Estimates, from a fitted model

Columns: ML-estimated energy gap [eV]; ML-estimated atomic volume [Å³]; ML-estimated modulus of compression [gigapascals]; ML-estimated highest Γ-point phonon frequency [cm⁻¹]
BSeBr: 3.01 26.2 12 967
Nb₄Ta₃KO₁₂: 0.49 12.39 180 762
LuCe₄BrO₇: 2.84 16.75 100 549
monoclinic Nd₃AsS₅Br₂ (Cc, #9): 2.48 25.1 44 357
Al6.8Ga0.2Sb3As4: 1.65 25.2 67 375
ZnO0.38Se0.62: 2.32 18.13 90 461
Ba2ZnCu2S2O2: 2.59 17.42 75 483
PdCs₂S₆P₂: 2.13 28.8 13 637
Lu₀.₇₇Nd₀.₂₃VO₄: 3.62 13.36 130 905
Nd₀.₈₅Eu₀.₁₅ScO₃: 3.94 12.93 170 682
Se₀.₀₆S₀.₉₄Cl₆: 2.93 26.7 7.9 663
Cu2.07Sr0.0318Zn1.0282Ge0.86Si0.1Se4: 1.50 21.8 67 339
CoCs₂Ge₃Se₈: 1.84 29.9 20 319
triclinic Fe₄Cd₃P₆S₂₄ (P1̄, #2): 1.94 21.9 30 595
Cu2Zn0.69Cd0.31SnS4: 1.44 20.4 70 358
triclinic NbBi₃O₇ (P1̄, #2): 2.66 14.68 77 826
monoclinic BiIn₂GaS₆ (P2₁/m, #11): 1.79 23.3 39 379
AgAsSe2.96O0.04: 1.38 24.2 25 322
Sr₀.₉Ba₀.₁PbO₃: 1.84 14.71 120 614
Y0.8Tm0.2AsO4: 5.65 13.01 140 893
Mn2Ni(PO4)2: 4.06 11.35 100 1155
V₇K₃O₁₉: 2.13 14.20 46 1053
In₈ZnTe₁₃: 1.09 34.4 28 192
Nd4NiSb2S10: 1.22 22.1 64 364
CBr3: 3.72 28.8 9 925
As₀.₄Bi₁.₆Te₃: 0.19 32.3 38 152
SrSF: 2.77 19.68 55 506
Rb2SnBr5.58I0.42: 2.37 35.1 12 218
N₂ZnZr: 2.52 12.35 170 691
SrTi0.96Hf0.04O3: 3.22 11.93 170 633
HfRb₂Br₆: 3.97 33.9 14 221
K2GeO3: 4.83 17.18 47 791